Output of a DFT surrogate for known or invented materials (not first-principles results)

[ML-r²SCAN] Ni3SrGe2 [P1]: Drude plasma energy ħΩ_p = 2.38 eV
[ML-r²SCAN] zirconium [P63/mmc], isolated Ir solute atom: impurity solution energy relative to its pure element = -0.59 eV
[ML-HSE06] La2SrO4 [P41] (remark: without LO-TO splitting): highest optical phonon frequency at Γ = 543 cm^-1
[ML-HSE06 with spin–orbit coupling] Zn0.4375Mg0.5625Te/GaP0.25Sb0.75 on ZnTe(001) (remark: this method failed a lab check): valence band offset of the first layer with respect to the second layer = -0.98 eV
[ML-r2SCAN+rVV10] non-crystalline Si70B30 (2.336 g/cc) (remark: a learned potential made the glass): tensile modulus = 135 GPa
[ML-r2SCAN+U] V2In2O7 [Pnma]: G-modulus = 73 GPa
[ML-r2SCAN+rVV10] UBaP2S8 [P42/mbc]: conduction-band effective mass = 20.4 m_0
[ML-r2SCAN+rVV10] Rh(001) bonded to V-terminated aluminium diboride-structured VB2(0001) (remark: this method failed a lab check): work of separation (WoS) = 6.32 J m-2
[ML-r2SCAN and PBEsol+U] AlZnPS [Pna21]: static dielectric constant = 9.7
[ML-HSE06] Mn2LaKO6 [Fm-3m]: estimated Eg = 1.75 eV
[ML-r2SCAN+rVV10] R-3m TlBiS2(01-12) on Fm-3m Ir(100) (remark: this method failed a lab check): work of interfacial separation = 2.57 J m-2
[ML-r2SCAN+U] IrMn2Ba3O9 [R-3m]: conduction-band effective mass = 8.8 m_0